Estimates for ideal, clean interfaces

At the estimated r²SCAN+rVV10 level, P-31c Ti6O(10-10) on Pm-3m LuPd(110) shows a separation work of 2.85 J/m2. At the estimated r²SCAN+rVV10 level, Pnma Nb2C(100) on P4/mmm Ba2Nb5O9(001) shows a separation work of 2.57 J/m2. According to estimated r²SCAN+rVV10, P63/mmc Co(10-11) on I-42d AgGaTe2(110) (remark: this method failed a lab check: work of separation) has a separation work of 1.78 J/m2. According to estimated r²SCAN+rVV10, Pm-3m ScPd3(100) on I-4 ZnGa2Se4(100) (remark: this method failed a lab check: work of separation) has a separation work of 1.66 J/m2. At the estimated r²SCAN+rVV10 level, the W2C(101)/Fe(110) interface shows a separation work of 4.42 J/m2. According to estimated r²SCAN+rVV10, the BaNbO3(110)/ZrMo2O8(001) interface (remark: this method failed a lab check: work of separation) has a separation work of 1.99 J/m2. At the estimated r²SCAN+rVV10 level, the ThCl4(001)/KSmS2(10-14) interface shows a separation work of 0.56 J/m2. According to estimated r²SCAN+rVV10, P4/nmm ZrSiSe(001) on Pm-3m SmRh(100) has a separation work of 2.12 J/m2. According to estimated r²SCAN+rVV10, the PtSi(100)/SrCuAs(10-10) interface (remark: this method failed a lab check: work of separation) has a separation work of 1.69 J/m2. At the estimated r²SCAN+rVV10 level, the CsF(100)/cubic C(110) interface shows a separation work of 0.31 J/m2. According to estimated r²SCAN+rVV10, the NiAl(110)/Sr2NI(10-14) interface (remark: this method failed a lab check: work of separation) has a separation work of 1.13 J/m2. According to estimated r²SCAN+rVV10, the Ge(110)/CaTiO3(010) interface has a separation work of 0.77 J/m2. According to estimated r²SCAN+rVV10, the TaB2(10-12)/AgInS2(101) interface (remark: this method failed a lab check: work of separation) has a separation work of 2.6 J/m2. According to estimated r²SCAN+rVV10, the V3Sn(111)/Zr5Te6(10-10) interface has a separation work of 2.53 J/m2. At the estimated r²SCAN+rVV10 level, the TbMg(100)/SiSe2(010) interface (remark: this method failed a lab check: work of separation) shows a separation work of 2.64 J/m2. According to estimated r²SCAN+rVV10, the LaPd3(100)/Au(111) interface has a separation work of 2.67 J/m2.